{"formula": "MgAl2TiO6", "sg": "P-1, no. 2", "xc": "ML-r2SCAN", "net moment [μB/atom]": 0.000}
{"formula": "Sr2Cu6AuSn", "sg": "C2/m, no. 12", "xc": "ML-r2SCAN", "daylight through a 10 nm film [%]": 34.0}
{"formula": "Nb7Al35Zn29CuNi6", "sg": "I4/mmm, no. 139", "xc": "ML-r2SCAN", "reflectance (633 nm) [%]": 62.3}
{"formula": "Sr4SnPbSe8", "sg": "P21, no. 4", "xc": "ML-r2SCAN", "predicted gap slope with log volume [eV]": 0.24}
{"formula": "CoNi2Pd", "sg": "P4/mmm, no. 123", "xc": "ML-r2SCAN", "elastic constant (C12) [GPa]": 119}
{"formula": "body-centered cubic W(100)/tetragonal ZnGa2Se4(001) junction", "xc": "ML-r2SCAN+rVV10", "shortest distance across [Å]": 2.56}
{"formula": "CsYMnTe3", "sg": "Cmcm, no. 63", "case": "300 K", "xc": "ML-r2SCAN+rVV10", "lattice thermal conductivity (c) [W/(m K)]": 1.40}
{"formula": "Ta2V4O9", "sg": "R-3", "case": "at 300 K", "xc": "ML-r2SCAN+U", "four phonon percent of heat carrying phonons scattering": 2.92}